Approximate values: calculated results with some random noise added.

Applied to the complex formed by Se substituting for S and a vacant S site in 2H-MoS2 (remark: Se_S–v_S(-1) has its parts in two layers), approximate HSE06 gives the pair binding energy for Fermi energy at the conduction band edge (energy cost of separating the pair) as -0.34 eV.
We consider Cd in place of Al or Ga at the interface of AlN on GaN(0001) (2.85×10¹⁴ per cm²), for which the approximate r2SCAN E(Ga site, 5th atomic layer of GaN) − E(main interface site) is about 0.1 eV.
In the approximate r2SCAN with hybrid band edges description of a Be0.8Ta0.2O1.3/gallium nitride stack (remark: a learned potential made the glass; this method failed a lab check: barrier for electrons), the conduction band discontinuity (Be0.8Ta0.2O1.3 relative to GaN) is about 2.4 eV.
Checked the approximate HSE06 metastable (2+/+) thermodynamic transition level below the conduction band edge for interstitial H next to interstitial H in beta-Si3N4 (P63/m) and got about 2.37 eV.
We report the approximate HSE06 (0/−) thermodynamic transition level above the valence band edge for C on Ge's site next to C on Ge's site in diamond-cubic Ge (Fd-3m) as about 0.14 eV.
[approximate r2SCAN] The segregation energy E_seg from the In0.5Ga0.5As interior for the In0.5Al0.5As/In0.5Ga0.5As(001) heterojunction with an interfacial Bi_As defect (0.72×10¹⁴ cm⁻²) is about 0.00 eV.
The table lists the approximate HSE06+SOC ΔEv (InAs0.1875Sb0.8125 relative to In0.6875Al0.3125As0.0625Sb0.9375) for the junction between InSb0.8125As0.1875 and In0.6875Al0.3125As0.0625Sb0.9375 grown on InAs0.1875Sb0.8125(001) (remark: a layer has next to no gap) as 0.07 eV.
We report the approximate HSE06 dopant segregation energy (interface minus Si bulk) for magnesium occupying Ge or Si lattice sites at the interface of germanium on (001)-oriented silicon (1.69×10¹⁴ cm⁻²) as -0.98 eV.
Our approximate r2SCAN estimate of the dopant segregation energy (interface minus Ge bulk) for Bi_Ge or Bi_Si at the Si0.5Ge0.5/Ge(001) heterointerface (1.55×10¹⁴ cm⁻²) (remark: the alloy is an ordered stand-in) is -0.09 eV.
The short answer is that the approximate HSE06 highest transition-state energy among solute hops for migration of the F_O–Va_O pair in wurtzite BeO (P63mc, hexagonal, +3 charge state) (remark: The guest and the vacancy have formal charges of one sign, so they may repel, and be kept together only by the definition) is about 1.15 eV.
The value we adopt for the approximate HSE06 metastable (−/2−) thermodynamic transition level below the conduction band edge of the complex formed by Ti substituting for In and a vacant In site in bixbyite In2O3 is about 0.9 eV.
The approximate HSE06 prediction for the pair binding energy for neutral defects (energy cost of separating the pair) of the complex formed by S substituting for As and Zn substituting for Ga in zinc-blende GaAs is 2.3 eV.
Density functional theory with approximate r2SCAN+rVV10 with HSE06 band edges puts the ΔEc (GaP relative to HfSe3) for F-43m GaP(110) on P21/m HfSe3(001) at about 2.03 eV.
The approximate r2SCAN functional places the band offset shift (Al0.25Ga0.75N − GaN) for the Al0.25Ga0.75N/GaN(0001) heterojunction with an interfacial Sb_N defect (0.71×10¹⁴ cm⁻²) at about -0.07 eV.
We report the approximate r2SCAN (Ansatz, on VASP's structure, k points: 4) energy change on segregation from the bulk for the Se-on-Si defect in atomic layer 1 (site 1, next to 4 Si atoms) of the Si/amorphous Ni0.50Si0.50 junction, sample 3 as about -1.56 eV.
